Output of a DFT surrogate (not simulated directly)

Within ML-r2SCAN+rVV10, C$_{15}$H$_{12}$P$_2$O$_4$ in No. 2 is found to have an average electron effective mass of 6.7 m0.
Within ML-r2SCAN, a-Si$_{0.73}$W$_{0.18}$O$_{0.09}$ (mass density 2.383 g cm⁻³) (remark: a learned potential made the glass) is found to have a low-frequency dielectric constant of 17.4.
Within ML-r2SCAN, KBaBi$_2$FeZr$_3$O$_{12}$ in No. 146 is found to have a ΔH$_f$ of -2.68 eV per atom.
Cs$_4$NaCd$_2$F$_{11}$ in No. 123 was studied in ML-r2SCAN, where its ΔH$_f$ equals -2.55 eV per atom.
Within ML-r2SCAN+rVV10 and PBEsol+U, CuInSiS4 in I-4 is found to have an optical dielectric constant of 6.77.
Zn$_2$GaVN$_4$ in No. 15 was studied in ML-r2SCANh (remark: without LO-TO splitting), where its highest Γ-point phonon frequency equals 864 cm⁻¹.
Within ML-r2SCAN+rVV10, the (11$\bar{2}$1) GdHTe surface in No. 187 is found to have a surface energy γ of 1.01 J/m2.
Sc$_2$Co$_5$PdB$_2$ in No. 5 was studied in ML-r2SCAN, where its G equals 82 GPa.
Within ML-r2SCAN, CaSc$_2$Ga$_6$ in No. 71 is found to have an incompressibility of 71 GPa.
Within ML-r2SCAN, RuAlSb$_2$ in No. 164 is found to have an electrical resistivity at 300 K of 38.7 micro-ohm cm.
C$_2$H$_3$BrOS in No. 62 was studied in ML-r2SCAN+rVV10, where its hole effective mass m$_h$* equals 4.2 m0.
the Ge/SiGe (15.625% Ge) heterojunction on a (001) GaAs$_{0.5}$P$_{0.5}$ substrate was studied in ML-HSE06 with spin–orbit coupling (remark: this method failed a lab check), where its VBO (first layer relative to the second layer) equals 0.74 eV.
Within ML-r2SCAN with hybrid band edges, the a-Hf$_{0.7}$Al$_{0.3}$O$_{1.85}$/In$_2$AsP heterojunction (remark: a learned potential made the glass; this method failed a lab check) is found to have an electron barrier height of 3.18 eV.
Within ML-r2SCAN, the (0001) surface of SrFe12O19 in P63/mmc is found to have a surface energy γ of 1.33 J/m2.
Mg$_3$HgAu$_6$S$_7$ in No. 15 was studied in ML-r2SCANh, where its total (electronic + ionic) dielectric constant equals 10.0.
Be on B's site in BN in P63/mmc (in the growth that favours it most) was studied in ML-r2SCAN+rVV10 with HSE06 band edges (remark: further charges may be stable), where its E$_{form}$ (E$_F$ at midgap) equals 1.53 eV.
MgSc$_3$Mn$_7$Pt$_{13}$ in No. 87 was studied in ML-r2SCAN, where its ΔH$_f$ equals -0.90 eV per atom.
Ti$_5$Pd$_5$Se$_{16}$ in No. 164 was studied in ML-PBEsol with spin–orbit coupling, where its electrical resistivity at 300 K equals 129 micro-ohm cm.
Within ML-HSE06, the (10-1) surface of V2O3 in P1 (from the bulk band edges) is found to have a valence band maximum below the vacuum level of 5.17 eV.
Within ML-r2SCAN, the I impurity in Al at T = 750 K is found to have a segregation free energy at grain boundaries (ΔF$_{seg}$) of -1.77 eV.
Within ML-r2SCAN+rVV10, Be2Zn4Sn3Ge3As12 in C2/c is found to have an estimated bandgap of 0.54 eV.
Within ML-HSE06, the (101) Ag$_4$CdFe$_2$HfO$_8$ surface in No. 12 (from the bulk band edges) is found to have a valence band maximum below the vacuum level of 5.85 eV.
Within ML-r2SCAN+rVV10, the (001) CsNa$_2$Cu$_2$SbS$_7$ surface in No. 6 is found to have a valence band maximum below the vacuum level of 3.79 eV.
amorphous Si56Zr24Al20 oxynitride with 44% N was studied in ML-r2SCAN (remark: a learned potential made the glass), where its low-frequency dielectric constant equals 11.0.